Rough figures, taken from calculations and perturbed at random

Q: What does approximate HSE06 give for a complex of Be at an Al site and a Zn atom occupying an Al site in 2H-AlN?
A: The 0/-1 thermodynamic level (from VBM) is 0.81 eV.

Task: estimate the approximate HSE06 result for the nearest-neighbour pair of the Mg_Hf substitutional defect and C occupying one O site in baddeleyite-type HfO2 (remark: the host may rearrange around C_O–Mg_Hf(+4); C_O–Mg_Hf(+4) may not be converged; the host may rearrange around C_O(+6); C_O(+6) may not be converged).
Answer: energy released by the reaction C_O(+6) + Mg_Hf(-2) → C_O–Mg_Hf(+4) 4.47 eV

Task: estimate the approximate HSE06 result for Y on Al's site next to Zr on Al's site in alpha-Al2O3 (R-3c).
Answer: transition level above valence band (0/-1) 6.53 eV

Q: What does approximate HSE06 give for P on Si's site next to a vacancy of C in beta-SiC?
A: The E(+3/+2) − E_VBM is 0.63 eV.